Estimates from a network trained on simulations for real and hypothetical materials.

[ML-DFT-PBEsol] Ba3Ni2Cu3 in Cmcm: rigidity modulus = 14.1 GPa
[ML-r²SCAN+rVV10] HfTe2–1L HfSe2 interface: unrelaxed W_sep = 0.23 J m-2
[ML-OFR2] PdPtSb2 in Pmma: predicted band gap = 0.00 eV
[ML-DFT-HSE06] ordered Ga0.2Al0.8Sb in Imm2, antimony-site phosphorus (remark: further charges may be stable): (0/1-) defect level above the top of the valence band = 1.59 eV
[ML-DFT-r2SCAN] Y3TeSe3 in I4132: rigidity modulus = 31.2 GPa
[ML-DFT-r2SCAN] FrRb2Au3 in Pnna, (101) surface: valence band maximum below the vacuum level = 2.67 eV
[ML-DFT-r2SCAN] SrY4In5 in P4/mmm: K0 = 53 GPa
[ML-r²SCAN+rVV10] amorphous aluminum silicon potassium oxide (Al0.74Si0.16K0.1O1.48) (remark: a learned potential made the glass): material density = 2.81 g cm⁻³
[ML-r²SCAN+U] BaMn(AsO4)2 in C2/m (remark: without LO-TO splitting): highest Γ-point phonon frequency = 936 1/cm
[ML-DFT-r2SCAN] BaRa2VBiO7 in Pm: predicted band gap = 2.49 eV
[ML-DFT-r2SCAN] Fe2SiNiPt2 in P4/mmm: K0 = 209 GPa
[ML-r²SCAN+rVV10] (11-23) SrPdCl6 surface in R-3m: surface formation energy = 0.23 J m-2
[ML-DFT-r2SCAN] Y in P6/mmm, dilute Zn solute: solution energy relative to the elemental solute = -0.27 eV
[ML-DFT-r2SCAN] Ag2SiS3 in P21/c (remark: without LO-TO splitting): highest Γ-point phonon frequency = 586 1/cm
[ML-DFT-r2SCAN] Sc2PdZn5 in Cmcm: ωp = 3.71 eV
[an ML model of the study of adsorption in HSE06+D4 (starting from r²SCAN+rVV10's structures)] (01-12) NbRuTe surface in R-3m: energy of adsorption of sulfur from D4-corrected HSE06 = -1.66 eV